Output of a DFT surrogate for known or invented materials (not first-principles results):

Compound & Space group & Functional & ε$_2$ at 3 eV excluding the intraband (Drude) term \\
\hline
Y8IrSe3S4 & R-3m & ML-r2SCAN & 4.33 \\